Machine-learning estimates, not calculations

crystal & functional & remark & result \\
\hline
film of TiIr$_{3}$(110) on CaAg(001) & estimated r²SCAN+rVV10 & - & work of separation (WoS) 3.31 J/m^2 \\
film of RbH(110) on Ba$_{2}$SnO$_{4}$(001) & estimated r²SCAN+rVV10 & - & work of separation (WoS) 0.45 J/m^2 \\
film of HfB$_{2}$(0001) on PtCoO$_{2}$(01-12) & estimated r²SCAN+rVV10 & - & work of separation (WoS) 4.62 J/m^2 \\
Ta(110) in contact with baddeleyite-structured ZrO$_{2}$(111) & estimated r²SCAN+rVV10 & this method failed a lab check: a work of adhesion's change between two substrates & interfacial cleavage energy 2.31 J/m^2 \\
film of Cu(110) on Sn(110) & estimated r²SCAN+rVV10 & - & work of separation (WoS) 2.32 J/m^2 \\
film of HoTe(100) on VN(100) & estimated r²SCAN+rVV10 & - & work of separation (WoS) 1.18 J/m^2 \\
film of Na(110) on ZnAl$_{2}$O$_{4}$(110) & estimated r²SCAN+rVV10 & this method failed a lab check: work of separation & work of separation (WoS) 1.21 J/m^2 \\
film of MgPd(111) on ScPt$_{3}$(110) & estimated r²SCAN+rVV10 & - & work of separation (WoS) 3.88 J/m^2 \\
Fm-3m Co2FeAl(100) on Pnnm NiSb2(010) & estimated r²SCAN+rVV10 & - & work of separation (WoS) 2.82 J/m^2 \\
film of TiSe$_{2}$(0001) on MgH$_{2}$(101) & estimated r²SCAN+rVV10 & this method failed a lab check: work of separation & work of separation (WoS) 0.28 J/m^2 \\
Pm-3m TlBr(100) on Cmc21 BaMgF4(010) & estimated r²SCAN+rVV10 & - & work of separation (WoS) 0.28 J/m^2 \\
R-3m B6O(10-11) on C2/c CaAl4O7(100) & estimated r²SCAN+rVV10 & - & work of separation (WoS) 1.57 J/m^2 \\
Pm-3m LaCd(110) on Fddd Ag2SO4(011) & estimated r²SCAN+rVV10 & this method failed a lab check: work of separation & work of separation (WoS) 2.64 J/m^2 \\
film of orthorhombic SrZrO$_{3}$(010) on cubic C(100) & estimated r²SCAN+rVV10 & - & work of separation (WoS) 2.83 J/m^2 \\
I41md NbP(101) on Cmcm NbB(010) & estimated r²SCAN+rVV10 & - & work of separation (WoS) 4.28 J/m^2 \\
C2/m Hf2Te(100) on Fm-3m Cu(110) & estimated r²SCAN+rVV10 & - & work of separation (WoS) 2.28 J/m^2 \\
film of PtGe$_{2}$(101) on CaBr$_{2}$(100) & estimated r²SCAN+rVV10 & this method failed a lab check: work of separation & work of separation (WoS) 0.24 J/m^2 \\
film of ZnO(0001)A on SrZn$_{2}$As$_{2}$(0001) & estimated r²SCAN+rVV10 & - & work of separation (WoS) 1.57 J/m^2 \\
film of Ti$_{2}$GaC(0001) on MgB$_{2}$(10-10) & estimated r²SCAN+rVV10 & - & work of separation (WoS) 5.69 J/m^2 \\
film of TmIn$_{3}$(100) on MgBr$_{2}$(0001) & estimated r²SCAN+rVV10 & this method failed a lab check: work of separation & work of separation (WoS) 0.35 J/m^2 \\
film of Pd$_{3}$Sn(110) on PbBrF(001) & estimated r²SCAN+rVV10 & this method failed a lab check: work of separation & work of separation (WoS) 0.77 J/m^2 \\
P4/mmm CoPt(001) on Fm-3m CdF2(111) & estimated r²SCAN+rVV10 & this method failed a lab check: work of separation & work of separation (WoS) 1.12 J/m^2 \\
film of Pt(100) on PbO(100) & estimated r²SCAN+rVV10 & this method failed a lab check: work of separation & work of separation (WoS) 1.29 J/m^2 \\
P6/mmm ThIr5(10-10) on Fddd TiSi2(111) & estimated r²SCAN+rVV10 & - & work of separation (WoS) 4.19 J/m^2 \\